Estimates for ideal, clean interfaces

Within ML-r²SCAN+rVV10, R-3m RbLaSe2(10-14) on P42/mnm MgH2(100) is found to have a separation work of 0.6 J m⁻².